# A fitted model's guesses for real and hypothetical materials (not first-principles results)

crystal	space group	case	theory	result
Ta₂Ni/ZnS(001) interface	-	-	ML-r²SCAN	interfacial energy 0.69 J/m^2
orthorhombic Na7 O6 V1	Pna2₁	(010) surface plane	an ML model of the study of adsorption in HSE06+D4 (starting from r²SCAN's structures)	adsorption energy ΔE_H calculated with HSE06+D4 -0.81 eV